Surrogate-model predictions

zinc-blende ZnS, Sr_Zn substitutional defect directly beside a vacancy on the Zn sublattice
functional: estimated HSE06
binding energy for all-neutral constituents: 0.73 eV

InGaZnO4 (space group P2/m), missing oxygen atom beside phosphorus on the indium site, an ordered alloy
functional: ML-HSE06
defect-pair binding energy for P_In(+2) + v_O(+2) → P_In–v_O(+4): -0.32 eV

α-quartz SiO2, one Cu atom in an interstitial position immediately neighbouring N at an interstitial site
functional: ML-predicted HSE06
binding energy (positive if they attract) (Cu_i(-1) + N_i(-1) → Cu_i–N_i(-2)): -0.1 eV

hexagonal La2O3 (space group P-3m1), Ag substituting for La next to interstitial O
functional: ML-estimated HSE06
binding energy (positive if they attract) (Fermi level at the conduction band's bottom): 0 eV

m-HfO2, complex of a single I atom replacing O and substitutional S on the O site at nearest-neighbour separation
functional: ML-estimated HSE06
binding energy in the neutral charge state: 0.77 eV

HfZrO4 (space group Pc), Zn-on-Zr substitution paired with La substituting for Zr at nearest-neighbour distance, an ordered alloy
functional: ML-predicted HSE06
neutral binding energy: 1.14 eV

β-SiC, complex of As in place of one C atom and a C vacancy
functional: ML-HSE06
neutral complex dissociation energy: 1.21 eV

Si2N2O (space group Cmc21), As occupying one N site next to one Fe atom in an interstitial position
functional: ML-HSE06
binding energy (positive if they attract) (Fermi level at the valence band's top): -0.7 eV

wurtzite AlN, complex of Li in place of one Al atom and Sn substituting for Al
functional: ML-HSE06
fixed-charge binding energy for Li_Al(-1) + Sn_Al(+1) → Li_Al–Sn_Al(0): 0.74 eV

wurtzite GaN, first-neighbour pair formed by the N monovacancy and Hf at a site normally held by Ga
functional: estimated HSE06
binding energy, neutral complex from neutral partners: 1.17 eV

wurtzite BeO (space group P63mc), H atom at an interstitial site beside substitutional S on the O sublattice
functional: surrogate HSE06
energy gain upon S_O(0) + H_i(-1) → S_O–H_i(-1): 0.43 eV

beta-Si3N4 (space group P63/m), 1NN complex of B occupying one Si site with C on the Si sublattice
functional: ML-predicted HSE06
binding energy (positive if they attract) (B_Si(0) + C_Si(0) → B_Si–C_Si(0)): 0.92 eV

hafnon, HfSiO4, B on Si's site next to Fe on Si's site
functional: ML-HSE06
energy lowering upon pairing, B_Si(-1) + Fe_Si(0) → B_Si–Fe_Si(-1): 0.35 eV

sapphire (Al2O3), Mg on the Al sublattice next to As on the Al sublattice
functional: ML-HSE06
charge-conserving binding energy for As_Al(0) + Mg_Al(-1) → As_Al–Mg_Al(-1): 0.1 eV

diamond cubic Si (space group Fd-3m), Pt on the Si sublattice and the Cl_i defect side by side
functional: ML-HSE06
charge-neutral pair binding energy: 1.46 eV

h-BN (space group P63/mmc), nearest-neighbour configuration of Zn substituting for B and O occupying one N site
functional: ML-estimated HSE06
binding energy (positive if they attract) (O_N(+1) + Zn_B(0) → O_N–Zn_B(+1)): 1.67 eV